Machine-learning estimates for possibly hypothetical materials (not first-principles results):

| Crystal | Symmetry | Functional | Bulk modulus K [GPa] |
|---|---|---|---|
| RhNb3(PO4)6 | R3, no. 146 | ML-DFT-r2SCAN | 65 |
| Rb3SnMo3H3O13 | P41, no. 76 | ML-DFT-r2SCAN | 29.4 |